Within ML-HSE06 + SOC, the Hg$_{0.1875}$Mg$_{0.8125}$S$_{0.75}$Te$_{0.25}$–In$_{0.1875}$Al$_{0.5625}$Ga$_{0.25}$As heterointerface on a (001) GaAs substrate (remark: this method failed a lab check) is found to have a VBO (Hg$_{0.1875}$Mg$_{0.8125}$S$_{0.75}$Te$_{0.25}$ − In$_{0.1875}$Al$_{0.5625}$Ga$_{0.25}$As) of -0.74 eV.
the β-Ga$_{0.5}$Al$_{1.5}$O$_3$–β-Ga$_{1.25}$Al$_{0.75}$O$_3$ heterointerface on a (001) β-Ga$_2$O$_3$ substrate was studied in an ML model of a dielectric-dependent hybrid + SOC (remark: this method failed a lab check), where its CBO (β-Al$_{0.75}$Ga$_{1.25}$O$_3$ − β-Al$_{1.5}$Ga$_{0.5}$O$_3$) equals -0.64 eV.
Within ML-r2SCAN, Al and Zn on each other's sites in ZnAl6 (space group Cmcm) (charge: 0) is found to have a close anti-site pair energy of 0.11 eV.
KTaTe$_2$ (space group #157) was studied in ML-r2SCAN+rVV10, where its estimated band gap equals 0.42 eV.
Within ML-r2SCAN with HSE06 band edges, Ni at the Cu position in wurtz-stannite Cu$_2$MgSiS$_4$ (under the most favorable growth conditions for the defect) (remark: further charges may be stable) is found to have a formation energy with the Fermi level at midgap of 0.74 eV.
a crystalline WPbN$_2$ electrode on amorphous ZrO$_2$, interfacial oxygen 2 nm⁻² was studied in ML-r2SCAN (remark: a learned potential made the glass; this method failed a lab check), where its effective work function equals 4.29 eV.
V$_{12}$MgZn$_6$ (space group #204) was studied in ML-r2SCAN, where its free-carrier plasma frequency equals 1.71 eV.
Within ML-r2SCAN+rVV10 with HSE06 band edges, B1 KF (100)/cubic CdSe (111)A is found to have a VBO (KF − CdSe) of -3.85 eV.